Estimates, from a fitted model

For each compound: ML-estimated band gap [eV]; ML-estimated Debye characteristic temperature [K]
Mo3 O12 S1 Tl2: 2.94 224
Ag5 In3 S6 Te3 Zr1: 1.27 176
BaCu2Si0.9Ge0.1Se4 [#154]: 2.45 241
O3 S1 Zn1: 5.38 363
Al0.95B0.05As: 2.09 389
Er0.85Sc0.15In3S6: 1.33 267
As6DyLiO17W2: 3.22 292
Cs4 Ge3 S9 Sr1 [#146]: 3.09 172
Al0.4In0.6CuSe2: 1.50 239
Ag1 Ga1 Se4 Sn1: 1.57 193
Cu2 Ir1 K2 O4 [#12]: 1.33 255
Fe0.1P4Os0.9: 0.42 547
Pb0.92Sr0.08Se: 0.36 173
Ca0.4Cd0.6S: 2.99 274
Ti5Nb0.99Ta0.01O12: 2.02 675
Be0.96Pd0.04F2 [#152]: 5.16 428